Output of a DFT surrogate for possibly hypothetical materials (not first-principles results)

ML-r²SCAN+rVV10 gives the (010) surface of SiC6As2H18Cl4 in P21/c a surface formation energy of 0.13 J m⁻².

ML-r²SCAN predicts that the orthorhombic CaSbO₂Br (010) surface in Pnma has a surface formation energy of 0.35 J m⁻².

ML-r²SCAN gives the tetragonal TiZr₃LaCa₃N₈ (110) surface in P4/nmm a surface formation energy of 1.02 J m⁻².

ML-r²SCAN predicts that the anticotunnite Cs₂S (101) surface has a surface formation energy of 0.20 J m⁻².

ML-r²SCAN gives the orthorhombic AgYRaSe₃ (011) surface in Cmcm a surface formation energy of 0.49 J m⁻².

ML-r²SCAN gives the orthorhombic InZn₂Y (001) surface in Pmma a surface formation energy of 0.95 J m⁻².

ML-r²SCAN+rVV10 gives the tetragonal AlGaB₂As₄ (101) surface in I4̄ a surface formation energy of 1.24 J m⁻².

ML-r²SCAN+rVV10 gives the (011) surface of Y2RhO6 in P21/c a surface formation energy of 1.02 J m⁻².

ML-r²SCAN predicts that the cubic AlRh (210) surface in P2₁3 has a surface formation energy of 2.21 J m⁻².

ML-r²SCAN gives the rhombohedral P₅C₆ (123̄2) surface in R3̄c a surface formation energy of 0.88 J m⁻².

ML-r²SCAN predicts that the triclinic ZrNi₂K₂S₄ (110) surface in P1̄ has a surface formation energy of 0.34 J m⁻².

ML-r²SCAN predicts that the rhombohedral FeCoO₃ (0001) surface in R3̄ has a surface formation energy of 1.24 J m⁻².